## Nd3AlC (space group Pm-3m)
ML-r2SCAN results
Poisson's ratio: 0.210

## Sr8InAu3 (space group R-3m)
ML-r2SCAN+rVV10 results
remark: probably metallic, and in good metals electrons carry most of the heat
minimum lattice thermal conductivity: 0.262 W/mK